Learned estimates of DFT results for possibly hypothetical materials (not simulated directly):

- TiV3O8 (P1, triclinic): ML-r2SCAN+U and HSE06 absolute value of the hydrostatic piezoelectric charge coefficient 2.0 pC/N
- BeAl4P4Se (R3m, rhombohedral): ML-r2SCAN+rVV10 and r2SCAN absolute value of the hydrostatic piezoelectric charge coefficient 0.2 pC/N
- Au2Si(SSi3)2 (P-42m, tetragonal): ML-r2SCAN+rVV10 and r2SCAN absolute value of the hydrostatic piezoelectric charge coefficient 0.1 pC/N
- Rb3NaCa2Th2S12 (P2_12_12_1, orthorhombic): ML-r2SCAN+rVV10 and r2SCAN absolute value of the hydrostatic piezoelectric charge coefficient 0.0 pC/N